Estimated by a model fitted to DFT

Calculations on a complex of C replacing an Al atom and a Na_i interstitial in α-Al2O3 with surrogate HSE06 (remark: shallow levels aren't counted) yield a +1/0 charge-state transition energy above the VBM of 4.38 eV.